These calculated values have been blurred a little, so none is exact.

With exchange and correlation described by approximate r2SCAN+rVV10 with HSE06 band edges, the conduction band offset (PtS<sub>2</sub> relative to MoS<sub>2</sub>) for PtS2 on MoS2 is -0.13 eV.
Applied to 1L-ZrSe<sub>2</sub>/1L-WTe<sub>2</sub> (remark: unreliable, as it has next to no gap), approximate r2SCAN+rVV10 with HSE06 band edges gives the conduction band offset (ZrSe<sub>2</sub> relative to WTe<sub>2</sub>) as about -1.18 eV.
System: 1L-InOCl/1L-MoSSe; functional: approximate r2SCAN+rVV10 with HSE06 band edges; conduction band offset (InOCl relative to MoSSe): about -1.24 eV.
For reference, the approximate r2SCAN+rVV10 with HSE06 band edges conduction band offset (CH relative to GaS) for 1L-CH/1L-GaS is 2.33 eV.
System: 1L-Mo<sub>0.5</sub>W<sub>0.5</sub>S<sub>2</sub>/1L-PtSeS; functional: approximate r2SCAN+rVV10 with HSE06 band edges; conduction band offset (Mo<sub>0.5</sub>W<sub>0.5</sub>S<sub>2</sub> relative to PtSeS): 0.3 eV.
For the conduction band offset (WSTe relative to phosphorene) for 1L-WSTe/1L-phosphorene, the approximate r2SCAN+rVV10 with HSE06 band edges value is 1.1 eV.
Turning to 1L-HfS<sub>2</sub>/1L-MoTe<sub>2</sub>, the approximate r2SCAN+rVV10 with HSE06 band edges conduction band offset (HfS<sub>2</sub> relative to MoTe<sub>2</sub>) amounts to about -1.1 eV.
Next is MoSSe on HfSSe, where approximate r2SCAN+rVV10 with HSE06 band edges puts the conduction band offset (MoSSe relative to HfSSe) at about 0.7 eV.
Modelling 1L-SiH/1L-MoSi<sub>2</sub>N<sub>4</sub> with approximate r2SCAN+rVV10 with HSE06 band edges, one finds that the conduction band offset (SiH relative to MoSi<sub>2</sub>N<sub>4</sub>) is about 1.52 eV.
Evaluating the conduction band offset (In<sub>2</sub>Se<sub>3</sub>-oct relative to PtTe<sub>2</sub>) for 1L-In2Se3-oct/1L-PtTe<sub>2</sub> (remark: unreliable, as it has next to no gap) with approximate r2SCAN+rVV10 with HSE06 band edges gives about -1.53 eV.
For 1L-BN/1L-Cu<sub>2</sub>WS<sub>4</sub>, the conduction band offset (BN relative to Cu<sub>2</sub>WS<sub>4</sub>) expected from approximate r2SCAN+rVV10 with HSE06 band edges is 3.03 eV.
We report the approximate r2SCAN+rVV10 with HSE06 band edges conduction band offset (HfSe<sub>3</sub> relative to ZrS<sub>2</sub>) for 1L-HfSe<sub>3</sub>/1L-ZrS<sub>2</sub> as about -0.2 eV.
The approximate r2SCAN+rVV10 with HSE06 band edges conduction band offset (antimonene relative to ZrNBr) for 1L-antimonene/1L-ZrNBr is about 0.71 eV.
Turning to 1L-ZrNBr/1L-BiClTe, the approximate r2SCAN+rVV10 with HSE06 band edges conduction band offset (ZrNBr relative to BiClTe) amounts to 0.12 eV.
Q: What is the approximate r2SCAN+rVV10 with HSE06 band edges conduction band offset (WTeSe relative to MoS<sub>2</sub>) for 1L-WTeSe/1L-MoS<sub>2</sub>? A: -0.3 eV.
The conduction band offset (SnS relative to ZrNCl) obtained with approximate r2SCAN+rVV10 with HSE06 band edges for 1L-SnS/1L-ZrNCl (remark: unreliable, as it has next to no gap) is about 1.53 eV.
Density functional theory with approximate r2SCAN+rVV10 with HSE06 band edges puts the conduction band offset (WTeSe relative to PtSTe) for 1L-WTeSe/1L-PtSTe at about -0.46 eV.
The approximate r2SCAN+rVV10 with HSE06 band edges result for the conduction band offset (antimonene relative to InSe) of 1L-antimonene/1L-InSe is 0.6 eV.
